# Estimates from a network trained on simulations for known or invented materials

Al(001) on SnO(001) (litharge structure) by ML-r2SCAN+rVV10 (remark: this method failed a lab check) → work of separation 0.67 J m⁻²
Sn(100)/Ta$_{2}$O$_{5}$(110) by ML-r2SCAN+rVV10 (remark: this method failed a lab check) → work of separation 0.61 J m⁻²
Mo(110)/BeO(10$\bar{1}$0) by ML-r2SCAN+rVV10 (remark: this method failed a lab check) → work of separation 1.11 J m⁻²
Na(110)/zinc blende-structured SiC(110) by ML-r2SCAN+rVV10 (remark: this method failed a lab check) → work of separation 1.34 J m⁻²
CuPd(110)/Al-terminated Ta$_{2}$AlC(0001) by ML-r2SCAN+rVV10 (remark: this method failed a lab check) → work of separation 4.13 J m⁻²
Sr(111) on ZnF2(100) (rutile structure) by ML-r2SCAN+rVV10 (remark: this method failed a lab check) → work of separation 2.18 J m⁻²
Ag(111)/4H-structured SiC(11$\bar{2}$0) by ML-r2SCAN+rVV10 (remark: this method failed a lab check) → work of separation 1.86 J m⁻²
TiN(001)/YPO$_{4}$(100) by ML-r2SCAN+rVV10 (remark: this method failed a lab check) → work of separation 0.77 J m⁻²